Estimates, from a fitted model

For each compound: ML-estimated band gap [electron-volts]; ML-estimated formation enthalpy [eV/atom]; ML-estimated linear thermal expansion coefficient [10⁻⁶/K]; ML-estimated melting point [kelvin]
CdTe0.5O0.5: 1.06 -0.84 10.6 1192
Ga2Tl2SnS6: 2.41 -0.68 12.6 989
RbTaS5: 1.96 -0.92 25.4 925
GaBi4S8: 1.25 -0.42 13.4 1043
Sr4Zn(ReS6)2: 1.54 -1.26 14.2 1280
Sr5PN5: 1.18 -0.97 14.7 1524
PdS0.99Te0.01: 0.96 -0.39 7.8 1288
Cs1.8K0.2Sb: 0.57 -0.60 36.0 864